Approximate values from a learned model for known or invented materials (not calculations).

With ML-r²SCAN+rVV10, we obtain for P63/mmc Be(0001) on P63/mmc Li3P(0001) (remark: this method failed a lab check) a work of separation of 0.9 J/m².